MnAu$_4$Ga intermetallic (space group #2) by ML-r2SCAN meta-GGA -> estimated band gap 0.00 eV
Cs$_2$CaGeCl$_6$ (space group #225), (111) face by ML-RPBE -> chlorine adsorption energy calculated with the RPBE functional 0.35 eV
amorphous Ta94Sr6 oxide by ML-r2SCAN+rVV10 (remark: a learned potential made the glass) -> material density 7.39 g cm⁻³
Mg$_2$CdTeSe$_2$ (space group #9) by ML-HSE06 hybrid DFT -> estimated band gap 2.68 eV
Ba$_3$AuAs (barium gold arsenide) (space group #12), (100) face by ML-RPBE -> hydrogen adsorption energy calculated with the RPBE functional -0.42 eV
Ca$_2$GdRuO$_6$ (calcium gadolinium ruthenium oxide) (space group #12), (311) face by ML-r2SCAN+rVV10 -> VBM depth below vacuum 5.23 eV
MnPd$_2$Te$_6$ (manganese palladium telluride) (space group #12), (100) face by ML-r2SCAN meta-GGA -> E$_{surf}$ 0.16 J m⁻²
magnesium orthovanadate (space group #64), Ag substitutional on Mg (Ag$_{Mg}$) by an ML model of the study of a defect (r2SCAN, against HSE06's band edges) (remark: further charges may be stable) -> defect formation energy (DFE) with E$_F$ at the center of the band gap, under defect-favoring growth conditions 1.38 eV
copper aluminum oxide (space group #194), Si substitutional on Al (SiAl), in the growth that favours it most by ML-r2SCAN with HSE06 band edges (remark: further charges may be stable) -> formation energy (E$_F$ = E$_g$/2) 2.03 eV
NaC$_7$Bi$_3$ (space group #175), (32$\bar{5}$0) face by ML-RPBE -> hydrogen adsorption energy calculated with the RPBE functional 0.03 eV
crystalline Y$_3$PdN$_4$/a-Al$_2$O$_3$ gate stack by ML-r2SCAN meta-GGA (remark: a learned potential made the glass; this method failed a lab check) -> EWF 3.76 eV
Rb$_9$Ac$_4$Pa$_3$Te$_{12}$Se$_8$ (space group #4) by ML-r2SCAN+rVV10 -> estimated band gap 0.72 eV
interface between a-Dy$_2$Si$_2$O$_7$ and GaN by ML-r2SCAN with hybrid band edges (remark: a learned potential made the glass; this method failed a lab check; 4f levels left out) -> CBO (Dy$_2$Si$_2$O$_7$ minus GaN) 2.78 eV
Y0.5Bi0.5ScO3/CaTiS3 on SrTiO3(001) by an ML model of a dielectric-dependent hybrid + SOC (remark: this method failed a lab check) -> conduction-band offset (CaTiS$_3$ minus Y$_{0.5}$Bi$_{0.5}$ScO$_3$) -1.62 eV
Ba$_2$BiGa$_{11}$O$_{20}$ (barium bismuth gallium oxide) (space group #8) by ML-r2SCAN0 -> optical dielectric constant 3.35
crystalline TcAlN$_2$/a-Al$_2$O$_3$ gate stack, interfacial oxygen 2 nm⁻² by ML-r2SCAN meta-GGA (remark: a learned potential made the glass; this method failed a lab check) -> EWF 4.28 eV
RbNiAlF$_6$ (rubidium nickel aluminum fluoride) (space group #74) by ML-r2SCAN meta-GGA -> estimated band gap 3.40 eV
Cr$_2$Mn$_3$Ga intermetallic (space group #123), neutral Cr monovacancy (VCr), Cr-rich by ML-r2SCAN meta-GGA -> E$_f$ 1.29 eV
Ge4C3NF (space group Pnma), (100) surface by ML-r2SCAN meta-GGA -> VBM depth below vacuum 6.82 eV
Pd2AlBS4 (space group I-4) by ML-HSEsol -> formation enthalpy -0.54 eV per atom
Zr$_2$Te$_3$ (zirconium telluride) (space group #194) by ML-r2SCAN meta-GGA -> estimated band gap 0.00 eV
Fr$_3$Al$_3$Cr$_2$Se$_4$O$_{24}$ (space group #161) by ML-r2SCAN meta-GGA -> electron band mass 29 m_e
Nb(110) on a ThO$_2$(110) substrate by ML-r2SCAN+rVV10 (remark: this method failed a lab check) -> W$_{sep}$ 1.50 J m⁻²
CaVMnP$_2$ (calcium vanadium manganese phosphide) (space group #119), (211) face by an ML model of the study of adsorption in HSE06 (starting from r2SCAN+rVV10's structures) -> adsorption energy E$_{ads}$ of H at the HSE06 level -0.40 eV
potassium strontium sulfate (space group #166) by ML-r2SCAN meta-GGA -> optical dielectric constant 2.48
CuI(0001)A (P6$_3$mc) deposited on LaOS(111) (Cmce), fit 2 by ML-r2SCAN+rVV10 with HSE06 band edges -> valence-band offset (CuI minus LaOS) -0.25 eV
CaTcN$_3$ (calcium technetium nitride) (space group #15) by ML-r2SCAN meta-GGA -> hole mass 3.24 m_e
sulfur trioxide trimer (space group #33) by ML-r2SCAN meta-GGA -> hole mass 10.6 m_e
Al0.0625Ga0.9375As0.75P0.25/GaP0.8125Sb0.1875 on GaAs(001) by ML-HSE06 + SOC (remark: this method failed a lab check) -> conduction-band offset (GaP$_{0.8125}$Sb$_{0.1875}$ minus Al$_{0.0625}$Ga$_{0.9375}$As$_{0.75}$P$_{0.25}$) 0.02 eV
TiIr2O6 (space group Cmmm) by ML-r2SCAN meta-GGA -> formation enthalpy -1.66 eV per atom
OsZr3Se8 (space group Immm) by ML-r2SCAN meta-GGA -> orientation-averaged linear expansion coefficient α(300 K) 11.2 ×10⁻⁶ K⁻¹
BaCa2AuN (space group P4/mmm) by ML-r2SCAN meta-GGA -> modulus of rigidity 26.5 GPa